Estimates, from a fitted model

Columns: ML-estimated refractive index; ML-estimated band gap [electron volts]
Ca₄Ti₂IrO₁₀ 2.28 1.38
Tl₂MgS₁.₉₂Se₀.₀₈O₁₄H₁₂ 1.60 5.04
Cs₂CuK₄(H₂O)₂ 1.74 2.94
HMgNaO₇P₂ 1.56 7.49
Na₂LiScF₆ (P2₁/c, No. 14) 1.39 9.18
Ag₄RuO₄ (P1̄, No. 2) 2.95 1.08
CrCoN4 3.41 1.00
AgLu₀.₉₉Rh₀.₀₁F₄ 1.57 5.19